Machine-learning estimates, not calculations

ML-estimated r2SCAN+rVV10 predicts that Fddd titanium digermanide (010)/R-3m RbNdSe2 (0001) (remark: this method failed a lab check: work of separation) has a work of separation of 0.3 J/m².